ML estimates for known or invented materials (not simulated directly)

Task: estimate the ML-HSE06 hybrid DFT result for BeTl₃Hg₄BiSe₈ (I-4, No. 82).
Answer: predicted band gap including spin-orbit coupling 0.69 eV

Task: estimate the ML-r2SCAN meta-GGA result for Sc₉Ti₃Mn₁₂Sb₈ (R32, No. 155).
Answer: predicted band gap including spin-orbit coupling 0.00 eV

Task: estimate the ML-HSEsol result for MnAs₂O₄ (P2₁/c, No. 14).
Answer: predicted band gap including spin-orbit coupling 4.23 eV

Task: estimate the ML-r2SCAN meta-GGA result for WPt6Pd (P4/mmm).
Answer: predicted band gap including spin-orbit coupling 0.00 eV

Q: What does ML-r2SCAN meta-GGA give for CsKOs₂O₈ (C2/m, No. 12)?
A: The predicted band gap including spin-orbit coupling is 0.19 eV.

Task: estimate the ML-r2SCAN meta-GGA result for CaSiMoO₆ (P-31c, No. 163).
Answer: predicted band gap including spin-orbit coupling 2.39 eV

Q: What does ML-HSE06 hybrid DFT give for CoSb₂ (P2₁/c, No. 14)?
A: The predicted band gap including spin-orbit coupling is 0.07 eV.

Q: What does ML-r2SCAN meta-GGA give for TiIrPtAl (I-4m2, No. 119)?
A: The predicted band gap including spin-orbit coupling is 0.00 eV.